# Surrogate-model predictions for possibly hypothetical materials (not first-principles results)

Within ML-HSE06, non-crystalline Si0.92Ta0.08O1.36N0.45 (remark: a learned potential made the glass) is found to have an estimated band gap including tail states of 3.7 eV.

non-crystalline Si0.93Ta0.07O1.06N0.65 was studied in ML-r2SCAN (remark: a learned potential made the glass), where its estimated band gap including tail states equals 2.5 eV.

Within ML-r2SCAN, amorphous Si70Y23Ti7 oxynitride with 8% N (remark: a learned potential made the glass) is found to have an estimated band gap including tail states of 3.0 eV.

non-crystalline SiO2–Sc2O3–La2O3 (85.1 mol% SiO2, 12.1 mol% Sc2O3, 2.9 mol% La2O3) was studied in ML-HSE06 (remark: a learned potential made the glass), where its estimated band gap including tail states equals 5.7 eV.

Within ML-r2SCAN, amorphous La58Al29Si13 oxide (remark: a learned potential made the glass) is found to have an estimated band gap including tail states of 4.2 eV.

Within ML-r2SCAN, amorphous La63As15Al12Ta10 oxide (remark: a learned potential made the glass) is found to have an estimated band gap including tail states of 4.0 eV.

Within ML-HSE06, non-crystalline Al2O3–SiO2–SrO–Ta2O5 (19.7 mol% Al2O3, 35.5 mol% SiO2, 32.9 mol% SrO, 11.8 mol% Ta2O5) (remark: a learned potential made the glass) is found to have an estimated band gap including tail states of 5.3 eV.

non-crystalline Si0.79Ta0.21O1.12N0.66 was studied in ML-r2SCAN (remark: a learned potential made the glass), where its estimated band gap including tail states equals 2.4 eV.

Within ML-r²SCAN+D3, amorphous Ge30Si17S33Te20 (remark: a learned potential made the glass) is found to have an estimated E_g excluding tail states of 1.5 eV.

Within ML-HSE06, non-crystalline Ga5Ge14Si3Te68O10 (at.%) (remark: a learned potential made the glass) is found to have an estimated E_g excluding tail states of 1.4 eV.

Within ML-HSE06, non-crystalline TeO2–Sc2O3 (83.7 mol% TeO2, 16.3 mol% Sc2O3) (remark: a learned potential made the glass) is found to have an estimated band gap including tail states of 3.6 eV.

non-crystalline Ge33Te48S19 (at.%) was studied in ML-r²SCAN+D3 (remark: a learned potential made the glass), where its estimated E_g excluding tail states equals 1.1 eV.

Within ML-r2SCAN, non-crystalline La2O3–SiO2–Al2O3 (46.8 mol% La2O3, 41.3 mol% SiO2, 11.9 mol% Al2O3) (remark: a learned potential made the glass) is found to have an estimated band gap including tail states of 4.3 eV.

Within ML-HSE06, non-crystalline As45Se55 (at.%) (remark: a learned potential made the glass) is found to have an estimated E_g excluding tail states of 2.2 eV.

Within ML-HSE06, non-crystalline Ga10Ge28Sb7S55 (at.%) (remark: a learned potential made the glass) is found to have an estimated E_g excluding tail states of 2.3 eV.

non-crystalline Y2O3–SrO–GeO2 (34.2 mol% Y2O3, 49.7 mol% SrO, 16.1 mol% GeO2) was studied in ML-HSE06 (remark: a learned potential made the glass), where its estimated band gap including tail states equals 4.5 eV.